Cu2Ti2As2S11 (Pnma), (211) surface, from the bulk band edges; ML-r2SCAN+rVV10; VBM depth below vacuum: 5.85 eV
Na3Ag3As2 (R-3m), (01-12) surface, from the bulk band edges; ML-hybrid DFT (HSE06); VBM depth below vacuum: 3.53 eV
PbCoIn2O6(010) surface (P2_1/c), from the bulk band edges; ML-hybrid DFT (HSE06); VBM depth below vacuum: 6.67 eV
GaAgO2(01-15) surface (R-3m), from the bulk band edges; ML-DFT (r2SCAN); VBM depth below vacuum: 5.09 eV
Sc2SiO5 (C2/c), (001) surface, from the bulk band edges; ML-DFT (r2SCAN); VBM depth below vacuum: 6.64 eV
WLa6O12(11-20) surface (R-3), from the bulk band edges; ML-DFT (r2SCAN); VBM depth below vacuum: 3.88 eV
Ti3Ca2O8(31-1) surface (C2/m), from the bulk band edges; ML-hybrid DFT (HSE06); VBM depth below vacuum: 7.61 eV
C11H7Cl3N2O(011) surface (P-1), from the bulk band edges; ML-hybrid DFT (HSE06); VBM depth below vacuum: 6.20 eV
Ca4SnBi4 (P212121), (101) surface, from the bulk band edges; ML-hybrid DFT (HSE06); VBM depth below vacuum: 3.84 eV
PbHf3O7 (P21/m), (001) surface, from the bulk band edges; ML-hybrid DFT (HSE06); VBM depth below vacuum: 5.97 eV
C5H11N3S(010) surface (P2_1/c), from the bulk band edges; ML-r2SCAN+rVV10; VBM depth below vacuum: 5.28 eV
PtCuMg3O6(100) surface (C2/c), from the bulk band edges; ML-DFT (r2SCAN); VBM depth below vacuum: 4.90 eV
Cu6GeWSe8(10-10) surface (P6_3mc), from the bulk band edges; ML-DFT (r2SCAN); VBM depth below vacuum: 4.85 eV
HgCN2(011) surface (P2_1/c), from the bulk band edges; ML-hybrid DFT (HSE06); VBM depth below vacuum: 6.54 eV
AlKGe3O8(111) surface (Cm), from the bulk band edges; ML-hybrid DFT (HSE06); VBM depth below vacuum: 7.79 eV
GdCS(001) surface (Pnma), from the bulk band edges; ML-hybrid DFT (HSE06); VBM depth below vacuum: 6.73 eV
AlPtLa(100) surface (F-43m), from the bulk band edges; ML-DFT (r2SCAN); VBM depth below vacuum: 3.69 eV
C8H10N2O7S(3-11) surface (P-1), from the bulk band edges; ML-DFT (r2SCAN); VBM depth below vacuum: 6.49 eV
Sn2Hf5Ca2O16(201) surface (Pmma), from the bulk band edges; ML-DFT (r2SCAN); VBM depth below vacuum: 6.73 eV
C6H4AuN5(122) surface (P-1), from the bulk band edges; ML-hybrid DFT (HSE06); VBM depth below vacuum: 7.02 eV
Cs2Cu(H2V2O7)2·2H2O(001) surface (P-1), from the bulk band edges; ML-DFT (r2SCAN); VBM depth below vacuum: 5.82 eV
ordered Ga0.75In0.25Sb(210) surface (P-43m), from the bulk band edges; ML-r2SCAN+rVV10; VBM depth below vacuum: 4.51 eV
Sr3As2Se8(0001) surface (R-3m), from the bulk band edges; ML-DFT (r2SCAN); VBM depth below vacuum: 4.09 eV
Pb2CuCrO6 (P-1), (001) surface, from the bulk band edges; ML-hybrid DFT (HSE06); VBM depth below vacuum: 6.30 eV
DyKO2(110) surface (C2/c), from the bulk band edges; ML-DFT (r2SCAN) (remark: 4f levels left out); VBM depth below vacuum: 3.65 eV
UCaSi2O8(010) surface (Cmcm), from the bulk band edges; ML-hybrid DFT (HSE06); VBM depth below vacuum: 8.48 eV
InCuSe2(001) surface (I-42d), from the bulk band edges; ML-r2SCAN+rVV10; VBM depth below vacuum: 4.94 eV
Ta4Ti4ZnCu5O24(001) surface (P222), from the bulk band edges; ML-hybrid DFT (HSE06); VBM depth below vacuum: 7.85 eV
BaSr2P2O8(01-18) surface (R-3m), from the bulk band edges; ML-hybrid DFT (HSE06); VBM depth below vacuum: 7.47 eV
ordered CdTe0.25Se0.75(010) surface (Pmn2_1), from the bulk band edges; ML-hybrid DFT (HSE06); VBM depth below vacuum: 6.08 eV
GdLuO3(100) surface (Pnma), from the bulk band edges; ML-hybrid DFT (HSE06); VBM depth below vacuum: 6.51 eV
C12H12O4(100) surface (P2_1), from the bulk band edges; ML-DFT (r2SCAN); VBM depth below vacuum: 5.54 eV